Output of a DFT surrogate for materials that may not exist (not first-principles results):

According to ML-r²SCAN+U, NaBaB3O6 (C2221) (at 300 K) has a four-phonon share of heat-carrying phonon scattering in per cent of 31.
At the ML-r²SCAN+U level, Mn4Zn2Mo3O13 (Pmmn) (at 300 K) shows a four-phonon share of heat-carrying phonon scattering in per cent of 9.
According to ML-r2SCAN meta-GGA, monoclinic ordered BeGeAs1.5P0.5 (C2, No. 5) (absolute temperature 300 K) has a four-phonon share of heat-carrying phonon scattering in per cent of 5.3.
According to ML-r²SCAN+rVV10, cubic In3SbSe3 (P213, No. 198) (absolute temperature 300 K) has a four-phonon share of heat-carrying phonon scattering in per cent of 13.
At the ML-r²SCAN+U level, monoclinic CoTiTeO6 (C2/c, No. 15) (absolute temperature 300 K) shows a four-phonon share of heat-carrying phonon scattering in per cent of 5.3.
At the ML-r2SCAN meta-GGA level, monoclinic NbON (P21/c, No. 14) (absolute temperature 300 K) shows a four-phonon share of heat-carrying phonon scattering in per cent of 2.1.
At the ML-r2SCAN meta-GGA level, monoclinic K2TiOS2 (P21/c, No. 14) (absolute temperature 300 K) shows a four-phonon share of heat-carrying phonon scattering in per cent of 18.
At the ML-r²SCAN+U level, monoclinic AgAsO2 (P2/c, No. 13) (absolute temperature 300 K) shows a four-phonon share of heat-carrying phonon scattering in per cent of 20.
At the ML-r²SCAN+U level, trigonal CuVAsO6 (P-3m1, No. 164) (absolute temperature 300 K) shows a four-phonon share of heat-carrying phonon scattering in per cent of 10.
At the ML-r²SCAN+rVV10 level, orthorhombic FeHf6Cl14 (Cmce, No. 64) (absolute temperature 300 K) shows a four-phonon share of heat-carrying phonon scattering in per cent of 8.
According to ML-r2SCAN meta-GGA, tetragonal ordered Ba0.5Sr0.5TiN2 (P4mm, No. 99) (absolute temperature 300 K) has a four-phonon share of heat-carrying phonon scattering in per cent of 7.
At the ML-r2SCAN meta-GGA level, orthorhombic ordered Ba0.5Sr1.5TiSnO6 (Pmn21, No. 31) (absolute temperature 300 K) shows a four-phonon share of heat-carrying phonon scattering in per cent of 13.
At the ML-r²SCAN+rVV10 level, monoclinic Hg2S3 (C2/m, No. 12) (absolute temperature 300 K) shows a four-phonon share of heat-carrying phonon scattering in per cent of 24.
According to ML-r2SCAN meta-GGA, rhombohedral NaScS2 (R-3m, No. 166) (absolute temperature 300 K) has a four-phonon share of heat-carrying phonon scattering in per cent of 12.
According to ML-r2SCAN meta-GGA, monoclinic BeZnCdHgS4 (P21/c, No. 14) (absolute temperature 300 K) has a four-phonon share of heat-carrying phonon scattering in per cent of 20.
At the ML-r²SCAN+U level, Mg2PtVO6 (P1) (at 300 K) shows a four-phonon share of heat-carrying phonon scattering in per cent of 3.1.
At the ML-r²SCAN+rVV10 level, monoclinic K2Zn21Se22 (Pm, No. 6) (absolute temperature 300 K) shows a four-phonon share of heat-carrying phonon scattering in per cent of 18.
At the ML-r2SCAN meta-GGA level, trigonal SrHfWO6 (P-31c, No. 163) (absolute temperature 300 K) shows a four-phonon share of heat-carrying phonon scattering in per cent of 7.
At the ML-r2SCAN meta-GGA level, rhombohedral ordered CdSe0.2S0.8 (R3m, No. 160) (absolute temperature 300 K) shows a four-phonon share of heat-carrying phonon scattering in per cent of 37.
At the ML-r²SCAN+rVV10 level, monoclinic W2SeS2 (Cc, No. 9) (absolute temperature 300 K) shows a four-phonon share of heat-carrying phonon scattering in per cent of 2.0.
At the ML-r2SCAN meta-GGA level, trigonal MgPtSO6 (P312, No. 149) (absolute temperature 300 K) shows a four-phonon share of heat-carrying phonon scattering in per cent of 3.5.
According to ML-r2SCAN meta-GGA, monoclinic Li3AgNp2Se6 (C2/m, No. 12) (absolute temperature 300 K) has a four-phonon share of heat-carrying phonon scattering in per cent of 18.
At the ML-r2SCAN meta-GGA level, Be2NiSiS4 (Fmm2) (at 300 K) shows a four-phonon share of heat-carrying phonon scattering in per cent of 5.0.
According to ML-r²SCAN+rVV10, orthorhombic SbSCl (Pnma, No. 62) (absolute temperature 300 K) has a four-phonon share of heat-carrying phonon scattering in per cent of 15.
According to ML-r2SCAN meta-GGA, monoclinic Zn2InVO6 (P21/c, No. 14) (absolute temperature 300 K) has a four-phonon share of heat-carrying phonon scattering in per cent of 18.
According to ML-r²SCAN+rVV10, monoclinic As2Te3 (P21/c, No. 14) (absolute temperature 300 K) has a four-phonon share of heat-carrying phonon scattering in per cent of 9.
According to ML-r2SCAN meta-GGA, monoclinic Zn4MnSe5 (Cm, No. 8) (absolute temperature 300 K) has a four-phonon share of heat-carrying phonon scattering in per cent of 15.
According to ML-r2SCAN meta-GGA, orthorhombic SnO (C222, No. 21) (absolute temperature 300 K) has a four-phonon share of heat-carrying phonon scattering in per cent of 9.
At the ML-r2SCAN meta-GGA level, α-Zr2N2S (absolute temperature 300 K) shows a four-phonon share of heat-carrying phonon scattering in per cent of 4.4.
According to ML-r²SCAN+rVV10, orthorhombic InGaS3 (Cmc21, No. 36) (absolute temperature 300 K) has a four-phonon share of heat-carrying phonon scattering in per cent of 7.
At the ML-r2SCAN meta-GGA level, orthorhombic BaSrGe (Pnma, No. 62) (absolute temperature 300 K) shows a four-phonon share of heat-carrying phonon scattering in per cent of 11.